Surrogate-model predictions

- α-quartz SiO2, Nb-S pair (Nb_Si–S_O): surrogate HSE06 binding energy (positive if they attract) (between neutral defects) 0.65 eV
- S1 Zn1 [F-43m], interstitial As diffusion, zinc-blende, triply positive: ML-r²SCAN migration barrier 1.18 eV